Ga4Sb3As [P-43m], Te on Sb's site; ML-DFT-HSE06 (remark: further charges may be stable); (+1/0) donor level above the valence band 0.50 eV
CsPbPuCl6 [C2], Pb_i; ML-r2SCAN+rVV10 with HSE06 band edges (remark: further charges may be stable); (+1/0) donor level above the valence band 2.50 eV
K3Ge(OH)S3·H2O [P-1], Mn_Ge; ML-r2SCAN with HSE06 band edges (remark: further charges may be stable); (+1/0) donor level above the valence band 0.96 eV
ZnIn10O16 [R3m], Ca_Zn; ML-DFT-HSE06 (remark: further charges may be stable); (+1/0) donor level above the valence band 0.28 eV
SrMgF4 [Cmc21], S on F's site; ML-DFT-HSE06 (remark: further charges may be stable); (+1/0) donor level above the valence band 3.65 eV
Ti2Pt2SnSi [Pm], Ta_Si; ML-r2SCAN with HSE06 band edges (remark: further charges may be stable); (+1/0) donor level above the valence band 1.03 eV
PdS [P42/m], F on S's site; ML-DD-RSH-CAM (remark: further charges may be stable); (+1/0) donor level above the valence band 0.73 eV
C9H5N3 [P2_1/c], As_N; ML-DFT-HSE06 (remark: further charges may be stable); (+1/0) donor level above the valence band 0.33 eV
C5H7Cl3N2O [P21/c], Si on N's site; ML-DFT-HSE06 (remark: further charges may be stable); (+1/0) donor level above the valence band 1.88 eV
YCuZrS4 [Imma], V_Zr; ML-DD-RSH-CAM (remark: further charges may be stable); (+1/0) donor level above the valence band 0.53 eV
ordered Zr0.75Ti0.25O2 [Ia-3], O_i; ML-r2SCAN with HSE06 band edges (remark: further charges may be stable); (+1/0) donor level above the valence band 1.13 eV
Sr2O(CN2) [R-3m], F_O; ML-DD-RSH-CAM (remark: further charges may be stable); (+1/0) donor level above the valence band 5.58 eV
Li2TaNbO6 [R3], Zr on Ta's site; ML-DFT-HSE06 (remark: further charges may be stable); (+1/0) donor level above the valence band 0.78 eV
ordered MgSe0.6S0.4 [R-3m], Cl_S; ML-r2SCAN with HSE06 band edges (remark: further charges may be stable); (+1/0) donor level above the valence band 2.88 eV
NiCu2GeS4 [P3121], Ge vacancy; ML-r2SCAN with HSE06 band edges (remark: further charges may be stable); (+1/0) donor level above the valence band 0.36 eV
YMg3Bi3 [R-3], V_Bi; ML-r2SCAN+rVV10 with HSE06 band edges (remark: further charges may be stable); (+1/0) donor level above the valence band 0.63 eV